# ML estimates (not calculations)

With ML-r²SCAN+rVV10, we obtain for Pb(IO3)2 [Pm] an electron band mass of 1.0 m_e.